Machine-learning estimates:

Compound & Symmetry & System & Theory & Result \\
\hline
ZrTi4MnN7 & Imm2 & - & ML-r²SCAN & E$_{form}$ -1.6 eV per atom \\
TiCF$_8$ & Cm & - & ML-r²SCAN+rVV10 & E$_{form}$ -2.8 eV per atom \\
Au$_2$Pb/InAs (100) contact & - & - & ML-r²SCAN & energy per unit interface area 0.4 J m-2 \\
PuTcF$_7$(0 0 1) & P2$_1$ & from the bulk band edges & ML-r²SCAN+U & ionization potential (IP) 7.1 eV \\